Estimated by a model fitted to DFT

1. β-gallium oxide (C2/m), indium–nitrogen defect pair (In_Ga–N_i): ML-predicted HSE06 association energy (isolated defects minus complex) for Fermi level at the conduction band minimum 0.08 eV
2. α-quartz GeO2 (P3121), P on Ge's site next to interstitial Fe: surrogate HSE06 association energy (isolated defects minus complex) for P_Ge (q = +1) + Fe_i (q = +1) → (P_Ge–Fe_i) (q = +2) -0.76 eV
3. c-silicon, barium–phosphorus defect pair (BaSi–PSi): estimated HSE06 association energy (isolated defects minus complex) for Ba_Si (q = 0) + P_Si (q = +1) → (Ba_Si–P_Si) (q = +1) 1.14 eV
4. monoclinic ZrO2 (P21/c), Al on Zr's site next to Zn on Zr's site: ML-estimated HSE06 association energy (isolated defects minus complex) for neutral defects 1.29 eV
5. sapphire (alumina), magnesium–lithium defect pair (Mg_Al–Li_i): ML-estimated HSE06 association energy (isolated defects minus complex) for Mg_Al (q = 0) + Li_i (q = +1) → (Mg_Al–Li_i) (q = +1) 0.24 eV
6. zinc-blende InP (F-43m), K on In's site next to Na on In's site: surrogate HSE06 association energy (isolated defects minus complex) for K_In (q = 0) + Na_In (q = 0) → (K_In–Na_In) (q = 0) 1.09 eV
7. zinc blende SiGe (F-43m), platinum–oxygen defect pair (Pt_Ge–O_i), compositionally ordered alloy: ML-HSE06 association energy (isolated defects minus complex) for Fermi level at the valence band maximum 0.45 eV
8. IGZO (P2/m), beryllium–oxygen defect pair (Be_Zn–O_i), compositionally ordered alloy: estimated HSE06 association energy (isolated defects minus complex) for Be_Zn (q = 0) + O_i (q = 0) → (Be_Zn–O_i) (q = 0) 0.48 eV
9. zinc blende gallium arsenide, gallium on the arsenic site neighboring vanadium in an interstitial position: ML-predicted HSE06 association energy (isolated defects minus complex) for Ga_As (q = -1) + vanadium_i (q = +1) → (Ga_As–vanadium_i) (q = 0) 1.55 eV
10. cuprite (cuprous oxide), sodium–titanium defect pair (NaCu–TiCu): surrogate HSE06 association energy (isolated defects minus complex) for Na_Cu (q = 0) + Ti_Cu (q = +1) → (Na_Cu–Ti_Cu) (q = +1) 0.21 eV
11. 4H-silicon carbide (P6_3mc), gallium–vacancy defect pair (GaC–VSi): ML-HSE06 association energy (isolated defects minus complex) for Ga_C (q = -1) + V_Si (q = -1) → (Ga_C–V_Si) (q = -2) 2.43 eV
12. β-silicon nitride (P6_3/m), oxygen–zinc defect pair (ON–ZnSi): estimated HSE06 association energy (isolated defects minus complex) for O_N (q = -1) + Zn_Si (q = -2) → (O_N–Zn_Si) (q = -3) -0.65 eV
13. HZO (Pc), nitrogen–sodium defect pair (NO–NaHf), compositionally ordered alloy: ML-HSE06 association energy (isolated defects minus complex) for N_O (q = +2) + Na_Hf (q = -3) → (N_O–Na_Hf) (q = -1) 1.78 eV
14. wurtzite gallium nitride, zinc–potassium defect pair (Zn_Ga–K_i): ML-HSE06 association energy (isolated defects minus complex) for Zn_Ga (q = -1) + K_i (q = +1) → (Zn_Ga–K_i) (q = 0) 0.72 eV
15. h-BN (P6₃/mmc), substitutional Al on the B site adjacent to substitutional Zn on the B site: estimated HSE06 association energy (isolated defects minus complex) for Al_B (q = 0) + Zn_B (q = 0) → (Al_B–Zn_B) (q = 0) 0.33 eV
16. calcium fluoride (Fm-3m), cadmium–zinc defect pair (CdCa–ZnCa): ML-estimated HSE06 association energy (isolated defects minus complex) for Cd_Ca (q = +1) + Zn_Ca (q = +2) → (Cd_Ca–Zn_Ca) (q = +3) -0.28 eV
17. α-quartz silica, lithium–iron defect pair (Li_Si–Fe_i): ML-estimated HSE06 association energy (isolated defects minus complex) for Li_Si (q = +1) + Fe_i (q = +1) → (Li_Si–Fe_i) (q = +2) 2.73 eV
18. monoclinic hafnium oxide, copper–nitrogen defect pair (Cu_Hf–N_i): estimated HSE06 association energy (isolated defects minus complex) for Cu_Hf (q = -1) + N_i (q = +2) → (Cu_Hf–N_i) (q = +1) 2.36 eV
19. diamond (carbon), platinum–sulfur defect pair (PtC–SC): estimated HSE06 association energy (isolated defects minus complex) for Fermi level at the valence band maximum -0.46 eV
20. CuAu-I ordered InGaAs2 (P-4m2), indium–oxygen defect pair (InAs–OAs), compositionally ordered alloy: ML-predicted HSE06 association energy (isolated defects minus complex) for Fermi level at the valence band maximum 0.32 eV
21. zinc-blende GaSb (F-43m), Ge on Ga's site next to Te on Sb's site: ML-HSE06 association energy (isolated defects minus complex) for neutral defects 0.09 eV
22. wurtzite AlN (P63mc), Na on Al's site next to interstitial H: estimated HSE06 association energy (isolated defects minus complex) for neutral defects 4.8 eV
23. B1 magnesium oxide, chlorine–phosphorus defect pair (ClO–PMg): ML-HSE06 association energy (isolated defects minus complex) for Cl_O (q = +1) + P_Mg (q = +3) → (Cl_O–P_Mg) (q = +4) -0.72 eV
24. diamond-cubic germanium, bromine–phosphorus defect pair (BrGe–PGe): surrogate HSE06 association energy (isolated defects minus complex) for Br_Ge (q = +1) + P_Ge (q = +1) → (Br_Ge–P_Ge) (q = +2) 0.55 eV